Properties predicted by machine learning (not simulated directly).

Crystal; Space group; System; Functional; Remark; Result
amorphous Zn40Ag37In23 oxide; -; -; ML-r2SCAN; a learned potential made the glass; DC dielectric constant 15.1
Na2PtBr2Cl4; I4/mmm; -; ML-r²SCAN+rVV10; -; average electron effective mass 0.58 m0
Li4SnO4; P-421c; -; ML-r2SCAN; -; B_0 74 GPa
Sc2In2N; P-6m2; -; ML-r2SCAN; -; enthalpy of formation -1.09 eV/atom
BiOCl(001)–Mg(0001) interface; -; -; ML-r²SCAN+rVV10 with HSE06 band edges; -; Φ_Bn -0.28 eV
RbP15; P-1; (110) surface plane, from the bulk band edges; ML-HSE06; -; IP 4.97 eV
Sc3Co18Sn19; Cm; (001) surface plane; ML-RPBE; -; H adsorption energy (RPBE) -0.41 eV
amorphous 39TiO2·30GeO2·31SiO2; -; -; ML-r²SCAN+rVV10; a learned potential made the glass; Young's modulus (Y) 64 GPa
Cu; -; dilute Cr solute; ML-r2SCAN; -; impurity solution energy relative to its pure element 0.62 eV
RaH6F8; P-62c; -; ML-r2SCAN; -; effective mass of a hole (m*_h) 15.6 m0
Al4SbP3; P-43m; (100) surface plane, from the bulk band edges; ML-HSE06; -; IP 5.83 eV
Y3Ni6Sb3Pb6O25; Fm-3m; (111) surface plane, from the bulk band edges; ML-HSE06; -; IP 5.73 eV
NaNdGa4S8; Fddd; point defect Na_{Ga}; ML-r²SCAN with HSE06 band edges; "further charges may be stable; 4f levels left out"; (1+/0) thermodynamic transition level above the valence band edge 0.74 eV
MnCr2SbO8; Cmmm; -; ML-r²SCAN+U; -; estimated band gap E_g 0.00 eV
Ba2Pd6GaBi; C2/m; -; ML-r2SCAN; -; enthalpy of formation -0.59 eV/atom
Sc2Hf2O7; C2/m; -; ML-r2SCAN; -; average electron effective mass 1.56 m0
a-W37C21N6H36 (density 1.851 g/cm³); -; -; ML-r²SCAN+rVV10; a learned potential made the glass; Young's modulus (Y) 149 GPa
ZrTi3Se8; R-3m; -; ML-r²SCAN+rVV10; -; estimated band gap E_g 0.00 eV
Ag2HgSiSe4; I-4; point defect V_{Ag}^{0}, Ag-rich growth conditions; ML-r²SCAN+rVV10; -; energy of formation 0.48 eV
InAs/AlxGa1−xSb (x = 0.25) on a (110) InAs substrate; -; -; ML-HSE06 with spin–orbit coupling; this method failed a lab check; valence band lineup (first layer measured from the second layer) -0.54 eV
Sr2Ta2O7; Cmc21; Sr vacancy hopping, ion charge: 2, path: the easiest; ML-HSE06 on a learned potential's paths; -; migration energy ΔE_m 2.50 eV
YTaO4(010)–Rh(001) interface; -; -; ML-r²SCAN+rVV10 with HSE06 band edges; -; Φ_Bn 1.57 eV
a-Zr17Ge14Te69; -; -; ML-r²SCAN+rVV10; a learned potential made the glass; mass density 5.43 g/cm3
MoW2N6; P6422; -; ML-G0W0 with spin-orbit coupling; -; estimated band gap E_g 1.13 eV
KInS2; R-3m; (01-12) surface plane; ML-r²SCAN+rVV10; -; surface energy γ 0.48 J/m²
Ca2Bi2O5; P-1; point defect As_{i}; an ML model of the study of a defect (r²SCAN, against HSE06's band edges); further charges may be stable; defect formation energy E_f (E_F at midgap, most favorable chemical potentials) 2.87 eV
TaMoS4; Pbcm; -; ML-r2SCAN; -; plasma frequency 1.89 eV
TiB2 on top of Cd2SeTe(110); -; -; ML-r2SCAN; -; γ_int 2.06 J/m²
ScNb4Ni4; I4/m; -; ML-PBEsol; -; electron-phonon resistivity at 300 K 56 μΩ cm
β-Al0.25In0.25Ga1.5O3/β-(AlxIn1−x)2O3 (x = 0.75) on a (010) β-Tl2O3 substrate; -; -; an ML model of a dielectric-dependent hybrid with spin–orbit coupling; this method failed a lab check; conduction band lineup (second layer measured from the first layer) 0.83 eV
C3H5N3S; P21/c; -; ML-r²SCAN+rVV10; -; average electron effective mass 4.3 m0
AgSnSbSe3; P1; -; ML-G0W0 with spin-orbit coupling; -; estimated band gap E_g 0.90 eV